Compound & Symmetry & Case & Theory & Remark & Result \\
\hline
Ga3AlN4 & P-43m & Ge on Al's site & ML-DFT-HSE06 & further charges may be stable & transition level below conduction band (+1/0) 0.0 eV \\
niobium iridium aluminum arsenide (Nb$_{2}$Ir$_{2}$AlAs) & I$\bar{4}$2d & - & ML-DFT-r2SCAN & - & largest shear d 5 pC/N \\
Ho$_{4}$O$_{3}$Se$_{3}$ & Pmc2$_{1}$ & O$_{i}$, in the growth that favours it most & ML-r2SCAN+rVV10 with HSE06 band edges & further charges may be stable & formation energy with Fermi level at valence band top (charge -1) 3.4 eV \\
ClINi & P6$_{3}$mc & - & ML-r2SCAN+U+rVV10 & - & distance to the next conduction band of its spin 0.0 eV \\